# Machine-learning estimates (not simulated directly)

Task: estimate the ML-r2SCAN result for HfN on Ga2AsSb(001).
Answer: specific interfacial energy 1.09 J/m^2